Neural-network predictions for materials that may not exist:

Compound	Functional	Remark	Formation energy [eV/atom]
melt-quenched amorphous Fe62Sc28Zr10	ML-r2SCAN meta-GGA	a learned potential made the glass	0.05